Compound	Functional	Density (d) [g/cm³]
amorphous Sb36Ge14Se27S23	an ML model of a learned potential	4.65
amorphous silicon lanthanum aluminum oxynitride (La/(Si+La+Al) = 0.1, Al/(Si+La+Al) = 0.05, N/(N+O) = 0.08)	an ML model of a learned potential	2.73
amorphous Se0.47Ga0.24Sc0.15S0.14	an ML model of a learned potential	4.14
amorphous Ga41Si31Ta28 oxide	an ML model of a learned potential	4.37
amorphous Al0.69Sc0.31O1.5	an ML model of a learned potential	3.25
amorphous Se0.74Ga0.22Si0.04	an ML model of a learned potential	4.26
amorphous Al0.58Si0.42O1.71	an ML model of a learned potential	2.56
amorphous lanthanum aluminum tantalum oxynitride (Al/(La+Al+Ta) = 0.36, Ta/(La+Al+Ta) = 0.11, N/(N+O) = 0.4)	an ML model of a learned potential	5.55
amorphous Se0.6Ge0.24Sb0.16	an ML model of a learned potential	4.63
amorphous Si11Sb8S53Se28	an ML model of a learned potential	2.89
amorphous Si0.46Al0.45La0.09O1.73	an ML model of a learned potential	2.89
amorphous Ti0.49Al0.42Ta0.09O1.84	an ML model of a learned potential	4.25